GaAs₀.₃₁₂₅Sb₀.₆₈₇₅/In₀.₃₁₂₅Al₀.₆₈₇₅As heterojunction, pseudomorphic on In₀.₁₂₅Al₀.₈₇₅As(001) by ML-HSE06 with spin–orbit coupling (remark: this method failed a lab check) -> hole barrier from the first layer into the second 1.10 eV
MgCd₂Mo₂H₂O₁₀ (Pbcm) by ML-DFT-r2SCAN -> mean electron effective mass 3.0 electron masses
MgInBO₄ (P4₁22) by ML-DFT-r2SCAN (remark: without LO-TO splitting) -> highest zone-center phonon frequency 992 cm⁻¹
PbHf0.5Sn0.5O3/PbZrO3 on PbSnO3(001) by an ML model of a dielectric-dependent hybrid with spin–orbit coupling (remark: this method failed a lab check) -> hole barrier from the first layer into the second -0.19 eV
crystalline PtMoN₂/a-HfO₂ gate stack, interfacial oxygen 7 nm⁻² by ML-DFT-r2SCAN (remark: a learned potential made the glass) -> unrelaxed work of separation 3.27 J/m²
ordered Zr₀.₇₅Ti₀.₂₅SnO₃(001) surface (P1), from the bulk band edges by ML-DFT-HSE06 -> ionization potential 5.58 eV
a-Si₀.₇₅Y₀.₁₄La₀.₁₁O₀.₉₆N₀.₆₁ by ML-DFT-r2SCAN (remark: a learned potential made the glass) -> estimated gap with tail states 3.39 eV
Ir(001) on MgWO4(−111) (wolframite structure) by ML-r²SCAN+rVV10 with HSE06 band edges -> electron barrier 1.34 eV
Cr₅Rh₆Pd (Immm) by ML-DFT-r2SCAN -> bulk modulus 192 GPa
Cu, Sn in dilute solid solution by ML-DFT-r2SCAN -> heat of solution from its element 0.53 eV
amorphous Ta₂O₅/K₂O-doped HfO₂ (16 mol% Ta₂O₅ and 7.4 mol% K₂O) by ML-r²SCAN+rVV10 (remark: a learned potential made the glass) -> Young's modulus 114 GPa
CaNiCo₂O₆ (P6₃/m) by ML-DFT-r2SCAN -> shear modulus 65 GPa